Rough figures, taken from calculations and perturbed at random.

With approximate r2SCAN+rVV10 with HSE06 band edges, the CBM of SiO$_{2}$ relative to Sr$_{3}$BiN for SiO$_{2}$ (10$\bar{1}$0) (P3$_{2}$21)/Sr$_{3}$BiN (110) (Pm$\bar{3}$m) is 2.41 eV.
For the upper bound on the 3D migration barrier for vacancy-mediated P diffusion on the Si sublattice in orthorhombic nickel monosilicide, the approximate DFT-r2SCAN value is about 1.76 eV.
Property: E$_{bind}$ for neutral pair from neutral constituents (> 0 is attractive); system: the Mg$_{Ga}$–Fe$_{Ga}$ center in wurtzite gallium mononitride; approximate DFT-HSE06 value: about 0.52 eV.
Entry for a Ge/In$_{0.1875}$Ga$_{0.8125}$As$_{0.6875}$P$_{0.3125}$ heterostructure on a (110) Ge substrate: approximate HSE06 + SOC VBM of Ge relative to In$_{0.1875}$Ga$_{0.8125}$As$_{0.6875}$P$_{0.3125}$ = about 0.70 eV.
Applied to a-La$_{0.8}$Sc$_{0.2}$O$_{1.5}$ on a GaN substrate (remark: a learned potential made the glass; this method failed a lab check: barrier for electrons), approximate r2SCAN with hybrid band edges gives the electron injection barrier as about 2.19 eV.
For the E$_{bind}$ for Al$_{Y}^{1-}$ + Si$_{Y}^{1-}$ -> (Al$_{Y}$-Si$_{Y}$)$^{2-}$ (> 0 is attractive) for the Si$_{Y}$–Al$_{Y}$ center in cubic yttrium sesquioxide (remark: some electrons of Al_Y–Si_Y(-2) may be the host's own), the approximate DFT-r2SCAN value is 0.1 eV.
Approximate DFT-HSE06 predicts the maximum saddle-point energy of jumps in which the solute moves for vacancy-mediated Se diffusion on the As sublattice in zincblende aluminium arsenide (-2 charge state) to be 2.3 eV.
Approximate DFT-HSE06 puts the E$_{mig}$ along [0 1 0] for interstitial Ni diffusion in β-gallium sesquioxide (+2 charge state, unpaired electrons: 2) at 0.4 eV.
Q: What is the approximate PBE0 E$_{bind}$ for F$_{O}^{1+}$ + V$_{Si}^{1-}$ -> (F$_{O}$-V$_{Si}$)$^{0}$ (> 0 is attractive) for F on O's site next to a vacancy of Si in HfSiO4 (I41/amd) (remark: the host may rearrange around F_O–v_Si(0); F_O–v_Si can rearrange into a lower defect; v_Si can rearrange into a lower defect)? A: 2.85 eV.
For Fm-3m Th(100) on Pm-3m TmMg(100), we find the approximate r2SCAN+rVV10 work of separation to be 1.66 J m⁻².
The predicted E$_{mig}$ along [0 1 0] for interstitial Ta diffusion in orthorhombic yttrium(III) fluoride (+5 charge state) (remark: The lowest form's or the saddle's largest moves, in the smaller cell and then in HSE06, add up to over 0.8 Å, so HSE06's value is less sure), using approximate DFT-r2SCAN, is about 1.70 eV.
